Surrogate-model predictions

## MAX-phase Ti₂GaN (0001)/tetragonal molybdenum dioxide (001) interface
ML-estimated r2SCAN+rVV10 results
work of separation: 3.9 J m⁻²

## hexagonal ruthenium (0001)/hexagonal nickel nitride (112̄1) interface
ML-estimated r2SCAN+rVV10 results
work of separation: 4.6 J m⁻²

## L12 ThRh₃ (100)/fcc platinum (100) interface
ML-estimated r2SCAN+rVV10 results
work of separation: 4.6 J m⁻²

## cubic SrTl (110)/orthorhombic Nb₅B₆ (010) interface
ML-estimated r2SCAN+rVV10 results
work of separation: 2.4 J m⁻²

## hexagonal holmium (101̄0)/tetragonal lanthanum oxychloride (001) interface
ML-estimated r2SCAN+rVV10 results
remark: this method failed a lab check: work of separation
work of separation: 0.6 J m⁻²

## cubic zirconium nitride (100)/cubic strontium oxide (100) interface
ML-estimated r2SCAN+rVV10 results
remark: this method failed a lab check: work of separation
work of separation: 0.9 J m⁻²

## tetragonal manganese dioxide (100)/rhombohedral Ca₂AsI (0001) interface
ML-estimated r2SCAN+rVV10 results
work of separation: 0.5 J m⁻²

## cubic boron phosphide (110)/rhombohedral Ba₂PCl (101̄4) interface
ML-estimated r2SCAN+rVV10 results
work of separation: 0.9 J m⁻²

## I4/mcm Zr2Si(211) on P6/mmm YbSi2(10-11)
ML-estimated r2SCAN+rVV10 results
work of separation: 2.4 J m⁻²

## WC-type molybdenum phosphide (0001)/orthorhombic strontium hafnate (001) interface
ML-estimated r2SCAN+rVV10 results
remark: this method failed a lab check: work of separation
work of separation: 2.1 J m⁻²

## orthorhombic Ag₃Sn (100)/rhombohedral neodymium aluminate (0001) interface
ML-estimated r2SCAN+rVV10 results
remark: this method failed a lab check: work of separation
work of separation: 0.6 J m⁻²

## Pm-3m CuAu3(110) on P42/mnm Bi2MgO6(110)
ML-estimated r2SCAN+rVV10 results
remark: this method failed a lab check: work of separation
work of separation: 2 J m⁻²

## P-3m1 NiTe2(0001) on P-3m1 Ba3MgNb2O9(0001)
ML-estimated r2SCAN+rVV10 results
remark: this method failed a lab check: work of separation
work of separation: 0.5 J m⁻²

## fcc copper (110)/cubic KHgF₃ (110) interface
ML-estimated r2SCAN+rVV10 results
remark: this method failed a lab check: work of separation
work of separation: 2 J m⁻²

## P63/mmc Hf(10-11) on R3m MoS2(0001)
ML-estimated r2SCAN+rVV10 results
remark: this method failed a lab check: work of separation
work of separation: 2.6 J m⁻²

## tetragonal Bi₂OS₂ (001)/double perovskite tricalcium tungstate (001) interface
ML-estimated r2SCAN+rVV10 results
work of separation: 1.1 J m⁻²

## hexagonal NbAu₂ (101̄0)/tetragonal dinickel boride (211) interface
ML-estimated r2SCAN+rVV10 results
work of separation: 4.5 J m⁻²

## trigonal Ti₆O (101̄0)/fcc gold (111) interface
ML-estimated r2SCAN+rVV10 results
work of separation: 4.2 J m⁻²

## cubic HfRu (110)/CsCl-type TmTl (111) interface
ML-estimated r2SCAN+rVV10 results
work of separation: 2.8 J m⁻²

## Fd-3m ZrW2(111) on Fm-3m Pt(111)
ML-estimated r2SCAN+rVV10 results
work of separation: 6.2 J m⁻²

## R-3c InF3(10-14) on P212121 GeF2(100)
ML-estimated r2SCAN+rVV10 results
work of separation: 1 J m⁻²

## rhombohedral copper aluminum oxide (011̄2)/tetragonal lanthanum oxychloride (001) interface
ML-estimated r2SCAN+rVV10 results
work of separation: 0.4 J m⁻²

## α-Al (110)/orthorhombic chrome carbide (001) interface
ML-estimated r2SCAN+rVV10 results
work of separation: 3.4 J m⁻²

## cubic titanium carbide (100)/tetragonal InGaAs₂ (112) [zincblende (110)] interface
ML-estimated r2SCAN+rVV10 results
remark: this method failed a lab check: work of separation
work of separation: 0.8 J m⁻²

## L10 platinum manganese (101)/orthorhombic SrCaGe (001) interface
ML-estimated r2SCAN+rVV10 results
remark: this method failed a lab check: work of separation
work of separation: 1.8 J m⁻²

## rhombohedral NaInSe₂ (101̄4)/cubic Li₂AgSb (110) interface
ML-estimated r2SCAN+rVV10 results
work of separation: 0.6 J m⁻²

## B2 ErMg (100)/hexagonal dysprosium (101̄0) interface
ML-estimated r2SCAN+rVV10 results
work of separation: 2.2 J m⁻²

## L10 platinum manganese (001)/tetragonal AlInAs₂ (001) [zincblende (100)] interface
ML-estimated r2SCAN+rVV10 results
remark: this method failed a lab check: work of separation
work of separation: 2 J m⁻²

## cubic ZrRh₃ (100)/tetragonal AlGaAs₂ (001) [zincblende (100)] interface
ML-estimated r2SCAN+rVV10 results
remark: this method failed a lab check: work of separation
work of separation: 3.2 J m⁻²

## body-centered tetragonal indium (001)/orthorhombic vanadium monoboride (010) interface
ML-estimated r2SCAN+rVV10 results
work of separation: 3.1 J m⁻²

## CsCl-type NdZn (100)/tetragonal BaCu₂O₂ (001) interface
ML-estimated r2SCAN+rVV10 results
remark: this method failed a lab check: work of separation
work of separation: 2.5 J m⁻²

## trigonal praseodymium(III) oxide (0001)/tetragonal copper indium sulfide (110) interface
ML-estimated r2SCAN+rVV10 results
work of separation: 0.9 J m⁻²